ML estimates for materials that may not exist (not simulated directly).

compound  space group  method  VB1–VB2 splitting [eV]
rhombohedral K3DyBr6  R-3  ML-r2SCAN+rVV10  0.00
orthorhombic RhAsSe  Pna2_1  ML-r2SCAN+rVV10  0.14
cubic CaGe2S5  Fd-3m  ML-r2SCAN+rVV10  0.00
orthorhombic Ga2Ca3O6  Pbam  ML-DFT-r2SCAN  0.00
orthorhombic Sr4Bi4S11  Pnnm  ML-r2SCAN+rVV10  0.00
orthorhombic CaY2Te4  Cmcm  ML-r2SCAN+rVV10  0.10
monoclinic C18H16N2PtP2  Cc  ML-r2SCAN+rVV10  0.00
monoclinic CsGaP2Se3S4  C2  ML-r2SCAN+rVV10  0.14
monoclinic K4Ca3Th2Zr3Se15  C2/m  ML-r2SCAN+rVV10  0.00
hexagonal Lu3(SeO3)4F  P6_3  ML-DFT-r2SCAN  0.00
C26H6F10Se2  P-1  ML-r2SCAN+rVV10  0.42
triclinic AcNpBe6Ge3O17  P-1  ML-DFT-r2SCAN  0.05
rhombohedral Ca4PtO6  R-3c  ML-DFT-r2SCAN  0.01
tetragonal RuSc(PO4)2  I4/m  ML-DFT-r2SCAN  0.18
monoclinic K2Gd2Sb2Se9  C2/m  ML-r2SCAN+rVV10  0.13
monoclinic Fr3La2BiSe6  C2/m  ML-r2SCAN+rVV10  0.07